These calculated values have been blurred a little, so none is exact

{"formula": "wurtzite GaN", "case": "Be_Ga-Ca_Ga complex", "xc": "approximate HSE06", "remark": "the host may rearrange around Be_Ga–Ca_Ga(+1)", "binding energy (positive if they attract) (Be_Ga(0) + Ca_Ga(+1) → Be_Ga–Ca_Ga(+1)) [eV]": 1.46}